At the ML-r²SCAN level, Al16FeCo2Ag3 in Cc shows a plasma frequency of 2.85 eV. According to ML-HSE06, CaCu2GeSe4 in P-42m has a predicted band gap of 1.30 eV.